Estimates, from a fitted model

Columns: ML-estimated bandgap [eV]; ML-estimated Debye temperature θ_D [K]; ML-estimated enthalpy of formation [eV/atom]; ML-estimated volume per atom [Å³]; ML-estimated bulk modulus [GPa]
Rb₂LaP₂BrO₇ is 6.2 301 -2.87 18.04 41.9
PdS3 is 1.4 237 -0.23 20.0 27.7
In₀.₅Ga₄.₅P₃Se₃ is 2.0 288 -0.65 22.7 52
barium strontium iridium oxide Ba₂Sr₂IrO₆ is 0.8 316 -2.55 15.95 107
CdAg₂P₁.₉₂As₀.₀₈S₆ is 2.5 213 -0.38 21.5 34.3
AlVO4 is 3.3 645 -2.80 11.49 120
K₂Cu(SeO₃)₂ is 2.8 269 -1.35 16.18 29.9
Fe₂PAs₀.₉₇Sb₀.₀₃O₈ is 2.6 468 -1.86 12.24 87
gallium sodium selenide GaNaSe₂ is 2.9 207 -1.02 24.2 30.9
Si₀.₀₄₃₂B₀.₀₀₂₈Ge₀.₉₄₅Sn₀.₀₀₉ is 0.69 358 0.00 22.6 73
VIBr₆ is 1.3 120 -0.57 32.4 10.1
Sn₂SbS₁.₈₅Te₀.₁₅I₃ is 1.5 145 -0.39 33.2 20.0
KSe₂I₃O₁₃ is 3.7 226 -0.68 15.98 27.8
Eu0.9Ba0.1O is 1.2 333 -3.13 17.50 102
I-42d AgAl0.96Ga0.04Te2 is 2.2 186 -0.43 29.5 44.2
Ni₃S₃O₁₀ is 4.2 510 -1.40 10.88 84